monoclinic CrZnSiSr4F (space group No. 15) by ML-DFT (r2SCAN) => largest atomic moment 3.59 μB
trigonal Na2MnSn3O8 (space group No. 159) by ML-r²SCAN+U => largest atomic moment 4.2 μB
ScMn9CoSb8 (space group P4/nmm) by ML-DFT (r2SCAN) => largest atomic moment 4.1 μB
orthorhombic LuCoGa (space group No. 38) by ML-DFT (r2SCAN) => largest atomic moment 1.54 μB
tetragonal Ba3IrO5 (space group No. 127) by ML-DFT (r2SCAN) => largest atomic moment 0.85 μB
orthorhombic WMn2Fe2Si (space group No. 38) by ML-r²SCAN+rVV10 => largest atomic moment 2.92 μB
triclinic Sr4Fe9O17 (space group No. 1) by ML-r²SCAN+U+rVV10 => largest atomic moment 3.9 μB
triclinic AgCu2Mo3O12 (space group No. 2) by ML-r²SCAN+U => largest atomic moment 0.64 μB